Within ML-r2SCAN with HSE06's shift, Ta0.49Ge0.31Zr0.2O2.245 glass (remark: a learned potential made the glass; this method failed a lab check) is found to have a predicted Tauc gap of 4.9 eV.

Within ML-r2SCAN, amorphous Al2O3 with a largely disordered IrTi overlayer (remark: a learned potential made the glass) is found to have a unrelaxed work of separation of 3.8 J/m².

amorphous B42Ta35Hf23 oxide was studied in ML-r2SCAN+rVV10 (remark: a learned potential made the glass), where its Young's modulus equals 77 GPa.

Within ML-PBEsol, the tetragonal NbMo8 (001) surface (I4/mmm) is found to have a surface energy of 3.4 J/m2.

Na2CoTeO6 (Cmmm) was studied in ML-r2SCAN+U and HSE06, where its static dielectric constant equals 11.

Within ML-r2SCAN, hexagonal Ba(BF4)(PF6) (P-62m) is found to have a hole mass of 18 m_e.

Within ML-PBEsol, trigonal Al2Sn (P-3m1) is found to have a shear modulus of 19 GPa.

Within ML-r2SCAN, rhombohedral Be5Se4S (R3m) (remark: without LO-TO splitting) is found to have a highest zone-center phonon of 636 cm-1.

Within ML-r2SCAN, amorphous ZrO2 with a SnTa overlayer (remark: a learned potential made the glass; this method failed a lab check) is found to have an effective work function of 4.3 eV.

the monoclinic SbSc6S3 (010) surface (Cm) was studied in ML-r2SCAN, where its surface energy equals 1.0 J/m2.

Within ML-r2SCAN+rVV10, the (001) surface of Mn2Nb8FeTe4Rh6 (P1) is found to have a work function of 4.1 eV.

Within ML-HSE06, phosphorus incorporated on the silicon sublattice in monoclinic Bi2Si2O7 (C2/m) (remark: further charges may be stable) is found to have a transition level above valence band (+1/0) of 3.0 eV.

Within an ML model of a learned potential, Ga20Ge8Sb3Se69 glass is found to have a density of 4.4 g/cm³.

Within ML-HSE06 with spin–orbit coupling, the junction between Al0.875Ga0.125As0.875P0.125 and Mg0.0625Zn0.9375Se (substrate: InAs(001)) (remark: this method failed a lab check) is found to have an electron barrier from the first layer into the second of -0.1 eV.

Within ML-r2SCAN, the rhombohedral NiPtF6 (01-15) surface (R-3) is found to have a surface energy of 0.8 J/m2.

The (Cu_Sr + Sr_Cu) defect complex in monoclinic SrBiCuS3 (P2_1/m) (charge: 0) was studied in ML-r2SCAN, where its energy to exchange two nearby atoms equals 2.1 eV.

Within ML-r2SCAN with hybrid band edges, the amorphous La0.6Ga0.4O1.5/4H-SiC heterojunction (remark: a learned potential made the glass; this method failed a lab check) is found to have an electron barrier of 0.1 eV.

SiLaOxNy glass (Si:La = 92:8, O:N = 33:67) was studied in ML-r2SCAN+rVV10 (remark: a learned potential made the glass), where its Young's modulus equals 178 GPa.

Within ML-r2SCAN+rVV10, amorphous W50Si50 oxynitride with 19% N (remark: a learned potential made the glass) is found to have a density of 5.0 g/cm³.

Cd(0001) on CaMoO4(112) (scheelite structure) was studied in ML-r2SCAN+rVV10 with HSE06 band edges, where its electron barrier equals 0.5 eV.

Within ML-r2SCAN, tetragonal Ba4Ga3Ag2Pt3Au8 (P4mm) is found to have a bulk modulus of 78 GPa.

CeY2Ge2Au2 (Fmm2) was studied in ML-r2SCAN, where its bulk modulus equals 85 GPa.

monoclinic H5C6SN2OF (P2_1/c) was studied in ML-r2SCAN+rVV10, where its hole mass equals 6 m_e.

a hexagonal GaN(10-10)/SrTiO3(100) junction, coincidence cell 2 was studied in ML-r2SCAN+rVV10 with HSE06 band edges, where its valence offset (film less substrate) equals 1.0 eV.